Rough figures, taken from calculations and perturbed at random

{"formula": "MgO", "sg": "Fm-3m", "case": "Na on Mg's site next to Ti on Mg's site", "xc": "approximate HSE06", "energy gain upon Na_Mg(-1) + Ti_Mg(0) → Na_Mg–Ti_Mg(-1) [eV]": -0.17}
{"formula": "wurtzite AlN", "case": "C on N's site next to a vacancy of N", "xc": "approximate HSE06", "binding energy (positive if they attract) (C_N(0) + v_N(+1) → C_N–v_N(+1)) [eV]": 0.3}
{"formula": "3C-SiC", "case": "boron substituting for carbon paired with substitutional nitrogen on the carbon sublattice", "xc": "approximate HSE06", "binding energy (positive if they attract) (between neutral defects) [eV]": 1.99}
{"formula": "wurtzite GaN", "case": "nearest-neighbour pair of O at a site normally held by N and a single Ga vacancy", "xc": "approximate HSE06", "binding energy of the neutral pair [eV]": 3.51}
{"formula": "monoclinic HfO2", "sg": "P21/c", "case": "Nb on Hf's site next to Sc on Hf's site", "xc": "approximate HSE06", "binding energy (positive if they attract) (Nb_Hf(0) + Sc_Hf(-1) → Nb_Hf–Sc_Hf(-1)) [eV]": -0.12}
{"formula": "rutile GeO2", "case": "V_O-H_i pair", "xc": "approximate HSE06", "remark": "the atom fills the vacancy", "charge-neutral pair binding energy [eV]": 1.38}
{"formula": "Hf0.5Zr0.5O2 in hafnia's polar orthorhombic form, with Hf and Zr in alternate (001) planes", "case": "F on O's site next to Y on Zr's site", "xc": "approximate HSE06", "binding energy (attraction positive) for F_O(-1) + Y_Zr(-1) → F_O–Y_Zr(-2) [eV]": 0.42}
{"formula": "alpha-quartz SiO2", "case": "N_O-H_i pair", "xc": "approximate HSE06", "E_B (neutral) [eV]": 4.82}
{"formula": "hafnon, HfSiO4", "case": "Al on Si's site next to Si on Hf's site", "xc": "approximate HSE06", "remark": "Al_Si–Si_Hf can rearrange into a lower defect; the host may rearrange around Al_Si–Si_Hf(+2); the host may rearrange around Si_Hf(+2)", "energy gain upon Al_Si(0) + Si_Hf(+2) → Al_Si–Si_Hf(+2) [eV]": 0.72}
{"formula": "cubic BN", "case": "S in place of one N atom next to a vacant N site", "xc": "approximate HSE06", "remark": "S_N–v_N can rearrange into a lower defect; v_N can rearrange into a lower defect", "binding energy of the +2 complex [eV]": -0.39}
{"formula": "monoclinic ZrO2", "sg": "P21/c", "case": "Mg on Zr's site next to Nb on Zr's site", "xc": "approximate HSE06", "remark": "the host may rearrange around Mg_Zr–Nb_Zr(+2); the host may rearrange around Mg_Zr(+2)", "complex binding energy with E_F at the host's own trapped hole's level [eV]": 0.05}
{"formula": "B4 ZnO", "case": "F in place of one O atom paired with a vacant Zn site", "xc": "approximate HSE06", "pair binding energy at total charge +1 [eV]": 1.05}